{"compound": "lanthanum selenide La10Se19", "space_group": "No. 86", "system": "Br incorporated on the Se sublattice (BrSe)", "method": "ML-HSE06", "remark": "further charges may be stable", "(+/0) charge transition level above the VBM [eV]": 1.02}
{"compound": "francium iridium sulfide Fr3IrS2", "space_group": "No. 156", "method": "ML-r2SCAN+rVV10", "G [GPa]": 7.2}
{"compound": "cadmium sulfide CdS", "space_group": "No. 181", "system": "(10-12) surface plane, from the bulk band edges", "method": "ML-HSE06", "VBM depth below vacuum [eV]": 6.50}
{"compound": "IrAsSe", "space_group": "No. 29", "method": "ML-r2SCAN", "incompressibility [GPa]": 166}
{"compound": "SnGe7Te8", "space_group": "R3m", "system": "Sb on Sn's site", "method": "ML-r2SCAN+rVV10 with HSE06 band edges", "remark": "further charges may be stable", "(0/−) charge transition level above the VBM [eV]": 0.31}
{"compound": "Pd7GeP2(101) slab", "space_group": "No. 139", "method": "ML-RPBE", "DFT-RPBE adsorption energy E_ads of O [eV]": 0.95}
{"compound": "amorphous (SiO2)0.807(La2O3)0.136(ZrO2)0.057", "method": "ML-r2SCAN+rVV10", "remark": "a learned potential made the glass", "density (d) [g cm⁻³]": 3.55}
{"compound": "BiSb4Te2", "space_group": "P-3m1", "system": "(01-11) surface", "method": "ML-r2SCAN", "work function φ [eV]": 4.39}
{"compound": "amorphous Ir50W41Ta9 (at.%)", "method": "ML-r2SCAN", "remark": "a learned potential made the glass", "formation energy E_f [eV per atom]": -0.04}
{"compound": "crystalline Pd/HfO2, with 4.5 O/nm² at the interface", "method": "ML-r2SCAN", "remark": "a learned potential made the glass", "work of separation W_sep without relaxation [J m-2]": 1.87}
{"compound": "CaCuPb", "space_group": "P-62m", "method": "ML-r2SCAN", "bulk resistivity at room temperature [uOhm cm]": 26.3}
{"compound": "yttrium tin telluride YSnTe3", "space_group": "No. 148", "system": "(0001) surface plane", "method": "ML-r2SCAN", "VBM depth below vacuum [eV]": 5.81}
{"compound": "PrTl2", "space_group": "Cmmm", "method": "ML-r2SCAN, quasi-harmonic to first order", "mean linear thermal expansion coefficient at room temperature from r2SCAN [10⁻⁶/K]": 18.7}
{"compound": "amorphous (ZnO)0.65(HfO2)0.35", "method": "ML-r2SCAN with HSE06's shift", "remark": "a learned potential made the glass; this method failed a lab check", "estimated Tauc bandgap Eg [eV]": 3.63}
{"compound": "magnesium gallium oxide MgGa2O4", "space_group": "No. 8", "method": "ML-r2SCAN", "ε∞": 3.55}
{"compound": "Co5Rh2 intermetallic", "space_group": "No. 194", "system": "(10-11) surface plane", "method": "ML-PBEsol", "work function φ [eV]": 4.76}
{"compound": "Sc3NiIr2 intermetallic", "space_group": "No. 123", "method": "ML-r2SCAN", "estimated VBM–CBM gap [eV]": 0.00}
{"compound": "CdZn4Al2Te4S4", "space_group": "No. 1", "method": "ML-r2SCAN", "mean κ_lat at room temperature with no phonon–isotope scattering (r2SCAN phonon BTE) [W m⁻¹ K⁻¹]": 5.7}
{"compound": "Sr2Ni2Rh intermetallic", "space_group": "No. 71", "method": "ML-r2SCAN", "incompressibility [GPa]": 66}
{"compound": "Ga2O3 (0001) (corundum type)–CoAl (110) interface", "method": "ML-r2SCAN+rVV10", "remark": "this method failed a lab check", "work of separation W_sep [J m-2]": 1.46}
{"compound": "OsSi", "space_group": "P213", "method": "ML-r2SCAN", "ε∞": 21.1}
{"compound": "Zr3Al2Si4", "space_group": "C2", "system": "(001) surface", "method": "an ML model of the study of adsorption in HSE06 (starting from r2SCAN's structures)", "energy of adsorption of CO from the Heyd–Scuseria–Ernzerhof (HSE06) functional [eV]": -1.43}
{"compound": "largely disordered Au3Tl/ZrO2", "method": "ML-r2SCAN", "remark": "a learned potential made the glass; this method failed a lab check", "EWF [eV]": 4.50}
{"compound": "Ho3Gd2Li5Si2Ge3", "space_group": "No. 147", "method": "ML-r2SCAN", "Drude plasma frequency [eV]": 0.85}
{"compound": "Be2Al2O5/GaN insulator-semiconductor interface", "method": "ML-r2SCAN with hybrid band edges", "remark": "a learned potential made the glass; this method failed a lab check", "ΔEc (Be2Al2O5 relative to GaN) [eV]": 2.85}
{"compound": "Ti2CCl2 contact to 1L phosphorene", "method": "ML-r2SCAN+rVV10", "ideal work of separation (unrelaxed) [J m-2]": 0.26}
{"compound": "In4Be4TeSe6S3", "space_group": "No. 4", "method": "ML-r2SCAN+rVV10", "incompressibility [GPa]": 48.9}
{"compound": "HfBa2OS3", "space_group": "No. 71", "system": "temperature: 300", "method": "ML-r2SCAN", "mean κ_lat at room temperature with no phonon–isotope scattering (r2SCAN phonon BTE) [W m⁻¹ K⁻¹]": 3.06}
{"compound": "K2Zn3(SeO3)4", "space_group": "C2/c", "system": "F on Se's site", "method": "ML-r2SCAN with HSE06 band edges", "remark": "further charges may be stable", "(+/0) charge transition level above the VBM [eV]": 1.79}
{"compound": "amorphous Sr37Zr34Nb29 oxynitride with 17% N", "method": "ML-r2SCAN+rVV10", "remark": "a learned potential made the glass", "density (d) [g cm⁻³]": 4.89}
{"compound": "tantalum silicide TaSi2", "space_group": "No. 180", "system": "(11-21) surface plane", "method": "an ML model of the study of adsorption in HSE06+D4 (starting from r2SCAN's structures)", "HSE06-D4 adsorption energy of OH [eV]": -1.52}
{"compound": "magnesium arsenide MgAs4", "space_group": "No. 14", "method": "ML-r2SCAN", "effective mass of holes [m_0]": 0.42}